Ca2BrIF2 in #99 (at a temperature of 300 K) was studied in ML-r2SCAN+rVV10, where its lattice thermal diffusivity equals 1.65 mm²/s.

Within ML-r2SCAN+rVV10, the (150) surface of V2TeO8 in Cmm2 (from the bulk band edges) is found to have an electron affinity of 7.04 eV.

Within ML-r²SCAN, TaIrNi in #189 is found to have an interband ε2 (1.5 eV) of 29.1.

Within ML-r2SCAN+rVV10 shifted to the HSE06 gap, C16H30P4O2S2 in #2 is found to have a birefringence at 589 nm of 0.183.

A neutral bismuth vacancy in Sm2BiO2 in #139 was studied in ML-r²SCAN (remark: 4f moments left out), where its change of the net moment by a vacancy equals 0.002 μB.

Within ML-HSE, CsRbCdSiSe4 in #29 is found to have an electronic polarisability of 30.0 Å³ per formula unit.

CaHf(BO3)2 in #167 was studied in ML-r²SCAN, where its electron polaron binding equals 316 meV.

FIr5 in #191 was studied in ML-revTPSS, where its size of the spin polarisation at Fermi level equals 4.3 %.

Within ML-r2SCAN+rVV10, Al(100)/Ru7B3(10-10) is found to have a contact potential of -0.50 eV.

Within ML-r²SCAN, Gd3Hf2Mg2Tl5Au4 in #107 is found to have a volume of 23.4 Å³ per atom.

C6H12CaO12Se2 in P-1 was studied in ML-r2SCAN+SOC, where its conduction spin splitting coefficient α equals 0.0000 eV Å.

C14H16Br10O8S2 in #2 was studied in ML-r2SCAN+rVV10 shifted to the HSE06 gap, where its refractive index at long wavelengths equals 1.78.

ZnAl2Te2Se2 in C2 was studied in ML-r2SCAN+rVV10, where its formation energy with spin-orbit coupling equals -0.75 eV/atom.

Within ML-r²SCAN, GaAu8Ir2 in #71 is found to have a unscreened plasma energy of free electrons of 4.76 eV.

Within ML-r2SCAN+SOC, TlI3 in #12 is found to have a r2SCAN gap with the coupling of 1.37 eV.

Within ML-r²SCAN, LaPd2Au3 in #191 is found to have a reflectance (633 nm) of 56.8 %.